Sr4Mg3SiPt4 [R3m] / ML-DFT-r2SCAN / Poisson ratio 0.328
Cu3Ca8Te6Se2 [I4/mcm] / ML-r2SCAN+rVV10 / Poisson ratio 0.248
Ge3OF5 [C2/m] / ML-r2SCAN+U / Poisson ratio 0.268
GaAgSrSc [F-43m] / ML-DFT-r2SCAN / Poisson ratio 0.312
Ga8Zn15MgAg8S32 [I-4] / ML-DFT-r2SCAN / Poisson ratio 0.333
Y8Si5S [I-4] / ML-DFT-r2SCAN / Poisson ratio 0.263
Ag4Ga2In6ThSe12 [P-1] / ML-r2SCAN+rVV10 / Poisson ratio 0.325
KNbTe3 [R-3c] / ML-DFT-r2SCAN / Poisson ratio 0.339
Al2CuAgTe4 [I-4] / ML-r2SCAN+rVV10 / Poisson ratio 0.325
MgGaAu4 [R3m] / ML-DFT-r2SCAN / Poisson ratio 0.409
Ca6SiAs2 [P-62m] / ML-DFT-r2SCAN / Poisson ratio 0.231
Al5Ti2Hf [I4/mmm] / ML-DFT-r2SCAN / Poisson ratio 0.203
LuLa2Na3B2N6 [P21/c] / ML-DFT-r2SCAN / Poisson ratio 0.319
P3N3Cl3F3 [Cmc21] / ML-r2SCAN+rVV10 / Poisson ratio 0.242
Al8Ca4P7 [P21/m] / ML-DFT-r2SCAN / Poisson ratio 0.238
La2EuO4Cl [P4/mmm] / ML-DFT-r2SCAN / Poisson ratio 0.316
CuSr2AsP [Pmmn] / ML-r2SCAN+rVV10 / Poisson ratio 0.278
MnNbGe [P-62m] / ML-DFT-r2SCAN / Poisson ratio 0.250
Au5Pb6Rh2Ir3Cu4 [R3m] / ML-DFT-r2SCAN / Poisson ratio 0.394
CrIn2MnO6 [P1] / ML-r2SCAN+U / Poisson ratio 0.312
Zr5N4 [C2/m] / ML-DFT-r2SCAN / Poisson ratio 0.264
GaPd2Ca2Si [Ibam] / ML-DFT-r2SCAN / Poisson ratio 0.353
Al6InBP8 [R-3m] / ML-DFT-r2SCAN / Poisson ratio 0.279
NaZr8Co2N10 [P-3m1] / ML-DFT-r2SCAN / Poisson ratio 0.258